Rough figures, taken from calculations and perturbed at random

{"formula": "HfO4Zr", "sg": "Pc, no. 7", "case": "(Al_Hf + Ga_Hf) complex, an ordered alloy", "xc": "approximate HSE06", "remark": "the host may rearrange around Al_Hf–Ga_Hf(0)", "transition level above valence band (0/-2) [eV]": 1.65}